compound, space group, case, method, result
triclinic SrHf7O15, P-1, -, ML-DFT (r2SCAN), hole mass 4.3 m_e
SrSc6In2O13, P1, (-111) surface, ML-DFT (r2SCAN), surface energy 1.20 J/m²